A substitutional Se atom in Te (P3₁21, trigonal) (in the growth that favours it most) was studied in ML-r2SCAN+rVV10 with HSE06 band edges (remark: further charges may be stable), where its formation energy (charge 0, Fermi level at VBM) equals 0.10 eV.
Within ML-r2SCAN with HSE06 band edges, a F-on-Se antisite in FSeY (P4/nmm, tetragonal) (in the growth that favours it most) (remark: further charges may be stable) is found to have a formation energy (charge 0, Fermi level at VBM) of 0.82 eV.
Te on Se's site in Cd4TeSe3 (R3m) (in the growth that favours it most) was studied in ML-r2SCAN+rVV10 with HSE06 band edges (remark: further charges may be stable), where its formation energy (charge 0, Fermi level at VBM) equals -0.03 eV.
As on O's site in CaBe3O4 (P-43m) (in the growth that favours it most) was studied in ML-r2SCAN with HSE06 band edges (remark: further charges may be stable), where its formation energy (charge 0, Fermi level at VBM) equals 3.99 eV.
Within ML-r2SCAN+rVV10 with HSE06 band edges, interstitial H in As₂SSe₂ (C2/m, monoclinic) (in the growth that favours it most) (remark: further charges may be stable) is found to have a formation energy (charge 0, Fermi level at VBM) of 1.62 eV.
A Sr dopant on a Li site in AlLiMg₂Se₄ (C2/m, monoclinic) (in the growth that favours it most) was studied in ML-r2SCAN+rVV10 with HSE06 band edges (remark: further charges may be stable), where its formation energy (charge 0, Fermi level at VBM) equals 1.87 eV.
Within ML-r2SCAN+rVV10 with HSE06 band edges, a vacant Se site in CuLi₂PSe₄ (I4̄, tetragonal) (in the growth that favours it most) (remark: further charges may be stable) is found to have a formation energy (charge 0, Fermi level at VBM) of 1.32 eV.
Within ML-r2SCAN with HSE06 band edges, an Al dopant on a Sn site in BaCu₂S₄Sn (P3₁21, trigonal) (in the growth that favours it most) (remark: further charges may be stable) is found to have a formation energy (charge 0, Fermi level at VBM) of 0.81 eV.
Within ML-r2SCAN+rVV10 with HSE06 band edges, a P dopant on a S site in SSe₈ (P2/c, monoclinic) (in the growth that favours it most) (remark: further charges may be stable) is found to have a formation energy (charge 0, Fermi level at VBM) of 1.16 eV.
Within ML-r2SCAN with HSE06 band edges, a Se dopant on a Sb site in GaIr₂Nb₂Sb (I4̄2d, tetragonal) (in the growth that favours it most) (remark: further charges may be stable) is found to have a formation energy (charge 0, Fermi level at VBM) of 1.60 eV.
Within ML-r2SCAN with HSE06 band edges, interstitial H in Ga₂O₁₃Sb₃Sc₃Sn (C2, monoclinic) (in the growth that favours it most) (remark: further charges may be stable) is found to have a formation energy (charge 0, Fermi level at VBM) of 1.73 eV.
N on Se's site in In6Se7 (P21/m) (in the growth that favours it most) was studied in ML-r2SCAN+rVV10 with HSE06 band edges (remark: further charges may be stable), where its formation energy (charge 0, Fermi level at VBM) equals 2.58 eV.
Within ML-r2SCAN with HSE06 band edges, N on S's site in La3ZnAlS7 (P63) (in the growth that favours it most) (remark: further charges may be stable) is found to have a formation energy (charge 0, Fermi level at VBM) of 3.59 eV.
F on O's site in BiGaTeO6 (P312) (in the growth that favours it most) was studied in ML-r2SCAN with HSE06 band edges (remark: further charges may be stable), where its formation energy (charge 0, Fermi level at VBM) equals 1.60 eV.
Within ML-r2SCAN+rVV10 with HSE06 band edges, a La dopant on a Sr site in SSr (Fm3̄m, cubic) (in the growth that favours it most) (remark: further charges may be stable) is found to have a formation energy (charge 0, Fermi level at VBM) of 0.59 eV.
Al on Se's site in SiSe2 (P21/c) (in the growth that favours it most) was studied in ML-r2SCAN+rVV10 with HSE06 band edges (remark: further charges may be stable), where its formation energy (charge 0, Fermi level at VBM) equals 2.99 eV.
Within ML-r2SCAN with HSE06 band edges, an Er dopant on a Pd site in O₆P₂Pd (Pmna, orthorhombic) (in the growth that favours it most) (remark: further charges may be stable) is found to have a formation energy (charge 0, Fermi level at VBM) of 2.98 eV.
Within ML-r2SCAN+rVV10 with HSE06 band edges, Cr on Na's site in NaCrTiS4 (Cm) (in the growth that favours it most) (remark: further charges may be stable) is found to have a formation energy (charge 0, Fermi level at VBM) of 0.80 eV.
A C dopant on an O site in O₆ScY₃ (Cmc2₁, orthorhombic) (in the growth that favours it most) was studied in ML-r2SCAN with HSE06 band edges (remark: further charges may be stable), where its formation energy (charge 0, Fermi level at VBM) equals 3.57 eV.
A Li dopant on a Hg site in HgRh₂S₄ (Fd3̄m, cubic) (in the growth that favours it most) was studied in ML-r2SCAN with HSE06 band edges (remark: further charges may be stable), where its formation energy (charge 0, Fermi level at VBM) equals 0.92 eV.
Interstitial H in Ag₂Al₂Se₃Te (C2, monoclinic) (in the growth that favours it most) was studied in ML-r2SCAN with HSE06 band edges (remark: further charges may be stable), where its formation energy (charge 0, Fermi level at VBM) equals 2.18 eV.
The H self-interstitial in CdF₁₃HSb₂ (P2₁/c, monoclinic) (in the growth that favours it most) was studied in ML-r2SCAN with HSE06 band edges (remark: further charges may be stable), where its formation energy (charge 0, Fermi level at VBM) equals 1.70 eV.
A Sb-on-Pr antisite in Ag₃Pr₃Sb₄ (I4̄3d, cubic) (in the growth that favours it most) was studied in ML-r2SCAN with HSE06 band edges (remark: further charges may be stable), where its formation energy (charge 0, Fermi level at VBM) equals 1.57 eV.
Within ML-r2SCAN with HSE06 band edges, an In dopant on an O site in AlNbO₄ (C2/m, monoclinic) (in the growth that favours it most) (remark: further charges may be stable) is found to have a formation energy (charge 0, Fermi level at VBM) of 4.14 eV.